Estimated by a model fitted to DFT

ML-predicted r2SCAN+rVV10 run on cubic Sc₃InN(100) grown on tetragonal BiOI(001) (remark: this method failed a lab check: work of separation) finished: work of separation = 0.73 J/m²
ML-predicted r2SCAN+rVV10 run on orthorhombic CuTe(001) grown on monoclinic HfZrO₄(001) [ferroelectric hafnia (100)] (remark: this method failed a lab check: work of separation) finished: work of separation = 0.31 J/m²
ML-predicted r2SCAN+rVV10 run on Fm-3m SnF3(111) on P-3m1 Mg3Nb6O11(0001) finished: work of separation = 1.85 J/m²
ML-predicted r2SCAN+rVV10 run on Pnma Co2Si(101) on Pm-3m HoRh(110) finished: work of separation = 3.63 J/m²
ML-predicted r2SCAN+rVV10 run on tetragonal Mo₂B(001) grown on defect chalcopyrite ZnAl₂Se₄(100) (remark: this method failed a lab check: work of separation) finished: work of separation = 2.03 J/m²
ML-predicted r2SCAN+rVV10 run on tetragonal ZnSnP₂(110) grown on cubic perovskite KMgH₃(110) finished: work of separation = 1.09 J/m²
ML-predicted r2SCAN+rVV10 run on orthorhombic Sr₂Ta₂O₇(010) grown on orthorhombic LaLuO₃(001) finished: work of separation = 1.39 J/m²
ML-predicted r2SCAN+rVV10 run on A15 W(110) grown on cubic Ta₃Al₂C(110) finished: work of separation = 5.54 J/m²
ML-predicted r2SCAN+rVV10 run on hexagonal Ru(101̄1) grown on cubic Laves phase YNi₂(111) finished: work of separation = 3.99 J/m²
ML-predicted r2SCAN+rVV10 run on orthorhombic MgB₄(101) grown on hexagonal BeO(112̄0) finished: work of separation = 1.44 J/m²
ML-predicted r2SCAN+rVV10 run on P21/m ZrSe3(001) on Pnma GdAlO3(100) finished: work of separation = 0.7 J/m²
ML-predicted r2SCAN+rVV10 run on rhombohedral RbIO₃(112̄0) grown on tetragonal Pr₂O₂Te(103) finished: work of separation = 0.78 J/m²